According to ML-r2SCAN, La3FeSi7 in Cmcm has an intraband plasma frequency of 2.07 eV.
At the ML-r2SCAN level, TiCr in P21/m shows an intraband plasma frequency of 2.44 eV.
According to ML-r2SCAN, Pd2Zn13 in P-1 has an intraband plasma frequency of 6.29 eV.
According to ML-r2SCAN, YFeB4 in Pbam has an intraband plasma frequency of 2.04 eV.
According to ML-r2SCAN, CaYGa2Zn2 in P-3m1 has an intraband plasma frequency of 4.17 eV.
At the ML-r2SCAN level, ScCo3Ru3P4 in P-6m2 shows an intraband plasma frequency of 2.13 eV.
According to ML-r2SCAN, Y3In2P4Pd17 in P4/mmm has an intraband plasma frequency of 3.06 eV.
According to ML-r2SCAN, LaPd2Sn2 in P21/m has an intraband plasma frequency of 4.45 eV.